Estimated by a model fitted to DFT

Q: What does estimated HSE06 give for Sn in place of one Ga atom next to a F interstitial in monoclinic Ga2O3?
A: The energy gain upon Sn_Ga(+1) + F_i(0) → Sn_Ga–F_i(+1) is 0.02 eV.